Estimated by a model fitted to DFT

Task: estimate the ML-r2SCAN+rVV10 result for the CoAl(110)–litharge-type SnO(001) interface (remark: this method failed a lab check: a work of adhesion's change between two substrates).
Answer: work of separation 1.4 J/m²